Crystal, Symmetry, Theory, Predicted band gap with SOC [eV]
BaIrHf2, R-3m, ML-DFT-r2SCAN, 0.0
Sc2Te4OS, F-43m, ML-DFT-HSE06, 0.0
RhPtBi2, P-3m1, ML-DFT-r2SCAN, 0.0
NiRh4Mg7, P-3m1, ML-DFT-r2SCAN, 0.0
Zr5Sc4Nb6C5, Cmcm, ML-DFT-r2SCAN, 0.0
LaVBi6W7Au, P4/nmm, ML-r²SCAN+rVV10, 0.0
Mg15Ag, P-6m2, ML-DFT-r2SCAN, 0.0
Mg2InGaO5, Cm, ML-DFT-HSE06, 3.7